Estimates from a network trained on simulations for materials that may not exist:

When Y<sub>3</sub>Rh<sub>2</sub>Ag<sub>2</sub> [No. 65] is calculated with ML-r²SCAN, the visible light transmittance of a 10 nm film is 30.5 %.
We ran ML-r²SCAN on GePd<sub>5</sub>Si<sub>2</sub> [No. 71] and found that its visible light transmittance of a 10 nm film is 24.5 %.
When MnCr3Ga4SiO2 [Cm] is calculated with ML-r²SCAN, the visible light transmittance of a 10 nm film is 22.1 %.
When NiAu<sub>6</sub> [No. 12] is calculated with ML-r²SCAN, the visible light transmittance of a 10 nm film is 29.4 %.
We ran ML-r²SCAN on SrMgAgTc [P4/mmm] and found that its visible light transmittance of a 10 nm film is 28.4 %.
We ran ML-r²SCAN on Mg<sub>2</sub>Cu<sub>7</sub> [No. 166] and found that its visible light transmittance of a 10 nm film is 36.9 %.
We ran ML-r²SCAN on CuAl2Se4 [Fd-3m] and found that its visible light transmittance of a 10 nm film is 89 %.
We ran ML-r²SCAN on IrPd<sub>2</sub>Co [No. 59] and found that its visible light transmittance of a 10 nm film is 13.5 %.
We ran ML-r²SCAN on Li<sub>3</sub>Ag<sub>2</sub>Ge<sub>3</sub> [No. 224] and found that its visible light transmittance of a 10 nm film is 25.1 %.
We ran ML-r²SCAN on LaZr<sub>2</sub>Ir<sub>9</sub> [No. 123] and found that its visible light transmittance of a 10 nm film is 21.1 %.
We ran ML-r²SCAN on Y4ScIn5 [P4/mmm] and found that its visible light transmittance of a 10 nm film is 19.5 %.
When Ti<sub>2</sub>NiRu<sub>2</sub> [No. 127] is calculated with ML-r²SCAN, the visible light transmittance of a 10 nm film is 12.1 %.